Properties predicted by machine learning:

tetragonal ZnSiAs2 (I-42d, tetragonal), Cr replacing Zn by ML-HSE06 hybrid DFT (remark: further charges may be stable) -> (+/0) thermodynamic transition level above the valence band edge 0.17 eV